formula & space group & case & functional & result \\
\hline
hexagonal HfZrAlTc3 (10-10) surface & P63/mmc & - & an ML model of the study of adsorption in HSE06 (starting from r2SCAN's structures) & energy of adsorption of H2O from the Heyd–Scuseria–Ernzerhof (HSE06) functional -0.97 eV \\
Ti2V4C5 & P2/m & (001) surface & ML-RPBE & adsorption energy of OH calculated with the RPBE functional -1.00 eV \\
tetragonal TiAl2Ga (112) surface & I-4m2 & - & ML-BEEF-vdW, on RPBE's structures & BEEF-vdW hydrogen adsorption energy E_ads -0.37 eV \\
tetragonal NiCo2P2 (103) surface & I4/mmm & - & an ML model of the study of adsorption in HSE06 (starting from r2SCAN's structures) & Ead of H using HSE06 -0.28 eV \\
cubic ZrNi5 (110) surface & F-43m & - & ML-r²SCAN & r²SCAN adsorption energy of OOH 1.91 eV \\
trigonal HfSc4C4 (01-11) surface & P-3m1 & - & ML-RPBE & E_ads(O) from RPBE -2.17 eV \\
trigonal Hf5TiGe6 (01-12) surface & P-3m1 & - & an ML model of the study of adsorption in HSE06+D4 (starting from r2SCAN+rVV10's structures) & adsorption energy E_ads of CO calculated using HSE06 with the D4 dispersion correction -1.42 eV \\
tetragonal Ge2CrSn (001) surface & I4/mmm & - & ML-RPBE & adsorption energy of CO calculated with the RPBE functional -0.43 eV \\